Estimates for ideal, clean interfaces

Compound, Functional, Remark, Work of separation [J/m^2]
Fm-3m ZrO₂(111)/P6₃/mmc K₃Sb(10-10) interface, ML-r2SCAN+rVV10, -, 0.43
P6/mmm YSi₂(10-10)/C2/m Ni₃Sn₄(001) interface, ML-r2SCAN+rVV10, -, 2.1
R-3m Ti₅Al₂C₃(0001)/I4/mmm Ba₄As₂O(001) interface, ML-r2SCAN+rVV10, this method failed a lab check: work of separation, 1.52
R-3c LaAlO₃(11-20)/Fm-3m Ar(110) interface, ML-r2SCAN+rVV10, -, 0.19
R-3 Mo3Te4(10-11) on I23 Bi12SiO20(100), ML-r2SCAN+rVV10, this method failed a lab check: work of separation, 0.62
Pm-3m SrTl(100) on I4/mcm CoSn2(101), ML-r2SCAN+rVV10, -, 1.58
NiAl(110) on ZrO2-terminated BaZrO₃(001), ML-r2SCAN+rVV10, this method failed a lab check: a work of adhesion's change between two substrates, 1.26
Pna2₁ MgGeN₂(010)/P6₃/mmc K₃As(0001) interface, ML-r2SCAN+rVV10, -, 0.59